| Crystal | Symmetry | Method | ΔE_f [eV per atom] |
|---|---|---|---|
| orthorhombic CsRb2NpO5 | Immm, no. 71 | ML-r2SCAN | -2.39 |